Approximate values: calculated results with some random noise added.

Checked the approximate hybrid DFT (HSE06) acceptor level (0/−1) above E$_v$ for substitutional molybdenum on the tungsten site complexed with a tungsten vacancy in 2H-WSe$_2$ (P6$_3$/mmc, #194) and got about 0.3 eV.
In the approximate hybrid DFT (HSE06) description of diffusion of interstitial bromine in bulk 2H-MoS$_2$ (P6$_3$/mmc, #194, q = -1) (remark: r2SCAN's barrier changed by -0.31 eV from the smaller supercell to the larger, so it may not be converged in the cell's size), the migration barrier within the (0 0 1) plane is about 1.32 eV.
Result for the W Σ3(112) GB with interstitial H (site 3) and substitutional P (small-volume site), approximate HSE06 (VASP, on a learned potential's structure, coarse mesh) level, E$_{seg}$ per defect: -0.05 eV.
The short answer is that the approximate DFT (r2SCAN) bulk-to-interface segregation energy ΔE$_{seg}$ (In$_{0.5}$Ga$_{0.5}$P bulk reference) for Be replacing Ga or In at the interface of In$_{0.5}$Ga$_{0.5}$P grown on GaAs(001) (0.78×10¹⁴ cm⁻²) is -0.18 eV.
